Machine-learning estimates, not calculations

We ran estimated r2SCAN+rVV10 on Fm-3m YSb(100) on P42/mnm RuO2(100) and found that its work of separation is 2.04 J/m².

When R3m Sb2TeSe2(0001) on P-6m2 InSe(0001) is calculated with estimated r2SCAN+rVV10, the work of separation is 0.28 J/m².